{"compound": "orthorhombic platinum silicide (101)/cubic cadmium sulfide (100) stack", "method": "ML-r²SCAN+rVV10", "remark": "this method failed a lab check", "work of separation per unit area [J/m2]": 1.38}
{"compound": "tetragonal pentamolybdenum trisilicide (100)/hexagonal ruthenium(10-10) stack, coincidence cell 2", "method": "ML-r²SCAN+rVV10", "remark": "this method failed a lab check", "work of separation per unit area [J/m2]": 5.07}
{"compound": "PdGa/α-Ga2O3(0001) interface", "method": "ML-r2SCAN", "interfacial energy per unit area (γ_int) [J/m2]": 1.47}
{"compound": "tetragonal Al2BaIr2", "space_group": "P4/nmm", "method": "ML-r2SCAN", "intrinsic resistivity at 300 K [micro-ohm cm]": 36.2}
{"compound": "Zn3AlPS3", "space_group": "Amm2", "system": "(010) surface", "method": "ML-r2SCAN", "VBM depth below vacuum [eV]": 5.99}
{"compound": "amorphous AlSiHfOxNy (Al:Si:Hf = 91:6:3, O:N = 50:50)", "method": "ML-r²SCAN+rVV10", "remark": "a learned potential made the glass", "formation energy per atom (E_form) [eV/atom]": -2.23}
{"compound": "tetragonal La7Ni17(101)", "space_group": "I-42m", "method": "ML-r2SCAN", "E_vac − E_F [eV]": 2.74}
{"compound": "tetragonal BrOPr", "space_group": "P4/nmm", "system": "Cl at the O position (Cl_O), at the chemical potential limit most favorable to the defect", "method": "ML-r²SCAN+rVV10 with HSE06 band edges", "remark": "further charges may be stable", "formation energy with the Fermi level at midgap [eV]": 0.15}
{"compound": "In0.25Ga0.75As/Zn0.3125Mg0.6875Se0.4375Te0.5625 on InP(001)", "method": "ML-HSE06 + SOC", "remark": "this method failed a lab check", "VBM of In0.25Ga0.75As relative to Zn0.3125Mg0.6875Se0.4375Te0.5625 [eV]": 0.72}
{"compound": "monoclinic CuIrNd2", "space_group": "P21/m", "method": "ML-r2SCAN", "B_0 [GPa]": 80}
{"compound": "hexagonal C8Si7Ti", "space_group": "P63/mmc", "method": "ML-r²SCAN+rVV10", "shear elastic modulus [GPa]": 182}
{"compound": "tetragonal Au4Bi2SbSn", "space_group": "I4/mmm", "method": "ML-r²SCAN+rVV10", "B_0 [GPa]": 91}